At the ML-r²SCAN level, Ni6Np7S14 [P3, no. 143] shows a bulk modulus of 88 GPa. According to ML-HSE06 with spin–orbit coupling, the HgMgSe (Hg fraction 0.1875)/GaPSb (Sb fraction 0.8125) heterojunction, pseudomorphic on GaSb(001) (remark: this method failed a lab check) has a hole barrier from the first layer into the second of -1.76 eV.